Estimated by a model fitted to DFT

{"formula": "AlP (110) with a CuRhO2 (10-14) overlayer", "xc": "surrogate r2SCAN+rVV10", "work of separation [J/m²]": 2.16}
{"formula": "SrTl (111) with a ZrSi (001) overlayer", "xc": "surrogate r2SCAN+rVV10", "work of separation [J/m²]": 1.69}
{"formula": "PtIn2 (111) with a TiGa3 (101) overlayer", "xc": "surrogate r2SCAN+rVV10", "work of separation [J/m²]": 1.88}
{"formula": "BaSnO3 (110) with a LaRh (010) overlayer", "xc": "surrogate r2SCAN+rVV10", "remark": "this method failed a lab check: work of separation", "work of separation [J/m²]": 1.85}
{"formula": "HfGeO4 (001) with a ZnGa2S4 (100) overlayer", "xc": "surrogate r2SCAN+rVV10", "work of separation [J/m²]": 0.33}
{"formula": "V3Ge (110) with a Ca (110) overlayer", "xc": "surrogate r2SCAN+rVV10", "work of separation [J/m²]": 2.22}
{"formula": "LiZnP (110) with an AlGaAs2 (100) [zincblende (110)] overlayer", "xc": "surrogate r2SCAN+rVV10", "work of separation [J/m²]": 1.72}
{"formula": "R3m NiS(02-21) on P-3m1 CaMg2Sb2(10-11)", "xc": "surrogate r2SCAN+rVV10", "remark": "this method failed a lab check: work of separation", "work of separation [J/m²]": 0.79}